YCo sample notes — ML-estimated polycrystalline Young's modulus should be 75 gigapascals.
In what follows, the ML-estimated Young's modulus of Ca0.57Eu1.43CoO4 (Cmce, No. 64) is taken as 230 gigapascals.
HfZr4N4O (Fm-3m, No. 225) has an ML-estimated Young's modulus E of 380 GPa.